Estimates from a network trained on simulations for known or invented materials:

Al2Ga2Cu2Te3Se4S in C2 | ML-r2SCAN+rVV10 and r2SCAN | dimensionless Fröhlich coupling strength for electrons 0.51